Machine-learning estimates, not calculations

When Mn interstitial migration in zinc-blende gallium antimonide [#216] (neutral charge state) is calculated with ML-estimated r2SCAN, the migration barrier is 0.31 eV. When Va_{Y}-mediated B_{Y} diffusion in bixbyite yttrium oxide [#206] (3- charge state) is calculated with ML-HSE06, the migration barrier is 2.32 eV. We ran ML-estimated HSE06 on the Re-vacancy pair (ReGa–VGa) in β-gallium oxide [#12] (remark: shallow levels aren't counted) and found that its transition level above valence band (0/-1) is 2.43 eV. We ran ML-estimated HSE06 on the Y-F pair (Y_{Al}–Fᵢ) in alpha-alumina and found that its binding energy (positive if they attract) (Fermi level at mid-gap) is 0.7 eV. We ran surrogate HSE06 on the Sr-O pair (Sr_{Mg}–Oᵢ) in magnesium oxide [#225] (remark: shallow levels aren't counted) and found that its transition level above valence band (+2/+1) is 0.4 eV. We ran ML-HSE06 on the Mn-Mn pair (MnGa–MnGa) in wurtzite gallium nitride [#186] and found that its binding energy (positive if they attract) (Mn_Ga(+1) + Mn_Ga(+1) → Mn_Ga–Mn_Ga(+2)) is 0.15 eV. When the Ge-Si pair (GeTi–SiO) in rutile titanium dioxide [#136] is calculated with surrogate HSE06, the binding energy (positive if they attract) (Ge_Ti(0) + Si_O(+2) → Ge_Ti–Si_O(+2)) is 0.66 eV. We ran ML-HSE06 on the Al-I pair (AlGa–IAs) in ZB gallium arsenide and found that its binding energy (positive if they attract) (between neutral defects) is 0.19 eV. We ran surrogate HSE06 on Si migration by the interstitial mechanism in Ge [Fd-3m] (diamond-cubic, charge +2) and found that its migration barrier is 1.12 eV. We ran estimated r2SCAN on Va_{O}-mediated P_{O} diffusion in bixbyite indium oxide [#206] (1+ charge state) and found that its migration barrier is 2.2 eV. When the P-Fe pair (P_{Si}–Feᵢ) in 4H-silicon carbide is calculated with ML-predicted HSE06 (remark: shallow levels aren't counted), the transition level below conduction band (+2/+1) is 1.6 eV. We ran ML-r2SCAN on Cr interstitial migration in diamond-cubic silicon [#227] (1+ charge state) and found that its migration barrier is 0.73 eV.